Surrogate-model predictions

Y3Al5O12 [Ia-3d], interstitial Ru atoms in the +3 charge state, garnet
functional: estimated r2SCAN
diffusion barrier: 1.38 eV